Output of a DFT surrogate for possibly hypothetical materials

According to ML-r²SCAN, triclinic La$_5$Mn$_3$ [P-1, #2] has an elastic constant (C11) of 53 GPa.
According to ML-r²SCAN, Ti4Nb2NiPd [Fm-3m] has a states at Fermi level of 0.99 per eV per atom.
According to ML-r²SCAN shifted to the HSE06 gap, FrSb(PO4)2 [P-3] has a direct absorption at 589 nm of 0.0 per μm.
According to ML-r²SCAN+U, triclinic KCo$_{14}$Ni$_2$O$_{22}$ [P-1, #2] has a distance to the next valence band of its spin of 0.019 eV.
At the ML-r²SCAN+rVV10 with HSE06 band edges level, Sb vacancy in Sr10Si2SbP3 [C2] (in the growth that favours it most) (remark: further charges may be stable) shows a formation energy with Fermi level at valence band top (charge +1) of 0.16 eV.
At the ML-r²SCAN level, Ca2SiAl7 [P-4m2] shows a daylight through a 10 nm film of 12.8 %.
According to ML-r²SCAN, MgPd3Si2 [Imma] has a volume of 15.5 Å³ per atom.
According to ML-r²SCAN+rVV10, monoclinic La$_6$ClS$_5$ [C2/m, #12] has a longitudinal sound speed of 4.81 km/s.
At the ML-r²SCAN with HSE06 band edges level, H at an interstitial site (H$_\text{i}$) in Ruddlesden–Popper Ba$_3$Zr$_2$O$_7$ (in the growth environment that most promotes this defect) (remark: further charges may be stable) shows a formation energy with Fermi level at valence band top (charge +1) of -1.69 eV.
According to ML-r²SCAN+rVV10, Fm-3m TiN(100) on P63mc CdS(11-20) has an interface dipole of -1.72 eV.
At the ML-r²SCAN level, monoclinic Ti$_6$AlPSN$_3$ [Cm, #8] shows a volume of 12.5 Å³ per atom.
According to ML-r²SCAN, tetragonal CaNi$_4$Si$_2$ [I4/mcm, #140] has a permittivity at 633 nm (ε2) of 11.8.